Machine-learning estimates, not calculations

Task: estimate the ML-estimated r2SCAN+rVV10 result for the P6_3/mmc Sm(0001)/Pnma Cr3C(011) interface.
Answer: work of separation 3.62 J/m²